Surrogate-model predictions

{"formula": "monoclinic HfO2", "sg": "P21/c", "case": "nearest-neighbor pair of a Cu_i interstitial and Al at a Hf site", "xc": "ML-estimated HSE06", "E_B (neutral) [eV]": 5.22}